Crystal; Space group; Theory; Electronic dielectric constant
Cs2TcO3F3; P63mc; ML-r2SCANh; 2.55
Li2YScTe4; P2/m, No. 10; ML-HSE06; 7.79
ScAl(BO3)2; R-3, No. 148; ML-HSE06; 3.22
CoGa2Se4; P-42m, No. 111; ML-r2SCAN and PBEsol+U; 8.4